CuPdLa2Sb2 (space group P3m1, No. 156) | ML-hybrid DFT (HSE06) | predicted band gap 0.00 eV
Li2CuSiTe3 (space group Ama2), (010) surface | ML-r²SCAN+rVV10 | surface energy 0.33 J/m2
VTeO4 (space group P21/c, No. 14) | ML-hybrid DFT (HSE06) | electronic permittivity 4.28
La2(SeO4)(TeO3)2 (space group P1) | ML-DFT (r2SCAN) | static dielectric constant 11.5
NaAg2SbO4 (011) (space group P1, No. 1) | ML-DFT (r2SCAN) | surface energy 0.58 J/m2
BiSn3Ag4Nb4 (space group P21/m, No. 11) | ML-DFT (r2SCAN) | plasma frequency 2.65 eV
amorphous Si77Sr23 oxide | ML-DFT (r2SCAN) (remark: a learned potential made the glass) | formation energy -3.02 eV/atom
Rh2Ta3Sn3 (space group R32, No. 155) | ML-DFT (r2SCAN) | plasma frequency 2.41 eV
CdBaK4Si2O8 (space group Pca21, No. 29) | ML-r²SCANh | electronic permittivity 2.70
Pd5SrGe3 (space group Cmcm, No. 63) | ML-DFT (PBEsol) | shear modulus 38.4 GPa
Ga4Ca3O9 (space group Cmm2, No. 35) | ML-DFT (r2SCAN) | mean lattice thermal conductivity with one isotope of each element at 300 K by the Boltzmann equation in r2SCAN 1.92 W/(m K)
Co2DyGe2 (space group I4/mmm, No. 139) | ML-DFT (r2SCAN) (remark: without LO-TO splitting) | highest zone-center phonon 291 cm-1